# Predictions of a model fitted to DFT

FeBi2Zn2O4Se2 (space group Ima2) | ML-r2SCAN+rVV10 | direction-averaged coefficient of linear thermal expansion (CLTE) at 300 K 9.5 ×10⁻⁶ K⁻¹
Hf2InAl (space group P4/mmm) | ML-r2SCAN | direction-averaged coefficient of linear thermal expansion (CLTE) at 300 K 9.3 ×10⁻⁶ K⁻¹
BiB6Mo2N4 (space group P-6m2) | ML-r2SCAN | direction-averaged coefficient of linear thermal expansion (CLTE) at 300 K 4.8 ×10⁻⁶ K⁻¹
ZrSn2O6 (space group P21/c) | ML-r2SCAN+rVV10, quasi-harmonic to first order | αV/3 at 300 K (r2SCAN) 3.4 ×10⁻⁶ K⁻¹
TaVRuGa (space group F-43m) | ML-r2SCAN, quasi-harmonic to first order | αV/3 at 300 K (r2SCAN) 7.1 ×10⁻⁶ K⁻¹
Mg6Sc5WC11 (space group P-3m1) | ML-r2SCAN | direction-averaged coefficient of linear thermal expansion (CLTE) at 300 K 9.2 ×10⁻⁶ K⁻¹
SrCo2Si2 (space group Imm2) | ML-r2SCAN, quasi-harmonic to first order | αV/3 at 300 K (r2SCAN) 10.1 ×10⁻⁶ K⁻¹
Ga2S3 (space group Ia-3) | ML-r2SCAN, quasi-harmonic to first order | αV/3 at 300 K (r2SCAN) 12.1 ×10⁻⁶ K⁻¹
InAg2Ge3Rh2 (space group P4/mmm) | ML-r2SCAN, quasi-harmonic to first order | αV/3 at 300 K (r2SCAN) 16.5 ×10⁻⁶ K⁻¹
Sr2AlSbO5 (space group Pca21) | ML-r2SCAN, quasi-harmonic to first order | αV/3 at 300 K (r2SCAN) 11.0 ×10⁻⁶ K⁻¹
Mg2Co5Ni3O10 (space group I41/amd) | ML-r2SCAN, quasi-harmonic to first order | αV/3 at 300 K (r2SCAN) 8.5 ×10⁻⁶ K⁻¹
SrTiO3 (space group R3m) | ML-r2SCAN | direction-averaged coefficient of linear thermal expansion (CLTE) at 300 K 9.8 ×10⁻⁶ K⁻¹
Fe2Co3Sn2Ir5 (space group P63mc) | ML-r2SCAN, quasi-harmonic to first order | αV/3 at 300 K (r2SCAN) 10.0 ×10⁻⁶ K⁻¹
Li3TaO4 (space group C2/c) | ML-r2SCAN | direction-averaged coefficient of linear thermal expansion (CLTE) at 300 K 19.4 ×10⁻⁶ K⁻¹
HfN (space group Fm-3m) | ML-r2SCAN | direction-averaged coefficient of linear thermal expansion (CLTE) at 300 K 6.7 ×10⁻⁶ K⁻¹
Ag2MgPbS4 (space group I-4) | ML-r2SCAN | direction-averaged coefficient of linear thermal expansion (CLTE) at 300 K 5.5 ×10⁻⁶ K⁻¹
CaB2O4 (space group Pbcn) | ML-r2SCAN, quasi-harmonic to first order | αV/3 at 300 K (r2SCAN) 12.5 ×10⁻⁶ K⁻¹
ThPo7O16 (space group Fm-3m) | ML-r2SCAN | direction-averaged coefficient of linear thermal expansion (CLTE) at 300 K 12.0 ×10⁻⁶ K⁻¹
CsP2Ru6Rh6 (space group P4) | ML-r2SCAN, quasi-harmonic to first order | αV/3 at 300 K (r2SCAN) 10.3 ×10⁻⁶ K⁻¹
Nb2VB2 (space group P4/mbm) | ML-r2SCAN, quasi-harmonic to first order | αV/3 at 300 K (r2SCAN) 5.3 ×10⁻⁶ K⁻¹
AmB4O8 (space group C2/c) | ML-r2SCAN+rVV10 | direction-averaged coefficient of linear thermal expansion (CLTE) at 300 K 5.2 ×10⁻⁶ K⁻¹
Ru2FeGa (space group Fm-3m) | ML-r2SCAN | direction-averaged coefficient of linear thermal expansion (CLTE) at 300 K 8.3 ×10⁻⁶ K⁻¹
CaV4S8 (space group Cm) | ML-r2SCAN+rVV10 | direction-averaged coefficient of linear thermal expansion (CLTE) at 300 K 11.4 ×10⁻⁶ K⁻¹
C18H26N6O10 (space group P-1) | ML-r2SCAN | direction-averaged coefficient of linear thermal expansion (CLTE) at 300 K 21.4 ×10⁻⁶ K⁻¹
Ac3ScGa3N7 (space group R3m) | ML-r2SCAN | direction-averaged coefficient of linear thermal expansion (CLTE) at 300 K 7.8 ×10⁻⁶ K⁻¹
Re8Sb3Te9Ir4 (space group P63/mmc) | ML-r2SCAN, quasi-harmonic to first order | αV/3 at 300 K (r2SCAN) 7.2 ×10⁻⁶ K⁻¹
Pd3Co13 (space group Amm2) | ML-r2SCAN, quasi-harmonic to first order | αV/3 at 300 K (r2SCAN) 11.7 ×10⁻⁶ K⁻¹
ZrTiSi (space group Fmmm) | ML-r2SCAN | direction-averaged coefficient of linear thermal expansion (CLTE) at 300 K 7.4 ×10⁻⁶ K⁻¹
HfSn3O8 (space group P2/c) | ML-r2SCAN, quasi-harmonic to first order | αV/3 at 300 K (r2SCAN) 3.4 ×10⁻⁶ K⁻¹
Y4MgZnSe8 (space group C2) | ML-r2SCAN, quasi-harmonic to first order | αV/3 at 300 K (r2SCAN) 10.8 ×10⁻⁶ K⁻¹
Li4Ta3Ni5Ag2W2 (space group P4/mmm) | ML-r2SCAN, quasi-harmonic to first order | αV/3 at 300 K (r2SCAN) 12.3 ×10⁻⁶ K⁻¹
Ca3PdSb2 (space group Pnma) | ML-r2SCAN, quasi-harmonic to first order | αV/3 at 300 K (r2SCAN) 15.4 ×10⁻⁶ K⁻¹